Estimated by a model fitted to DFT

At the estimated HSE level, the vanadium interstitial paired with Hf at the Al position in alpha-alumina (space group R-3c) (remark: shallow levels aren't counted) shows a (0/1-) charge transition level below the CBM of 1.07 eV.